Properties predicted by machine learning for materials that may not exist (not simulated directly):

Within an ML model of a dielectric-dependent hybrid+SOC, Ca0.5Pb0.5ZrO3/LaGaO3 on LaAlO3(001) (remark: this method failed a lab check) is found to have a conduction band lineup (LaGaO₃ measured from Ca₀.₅Pb₀.₅ZrO₃) of 0.23 eV.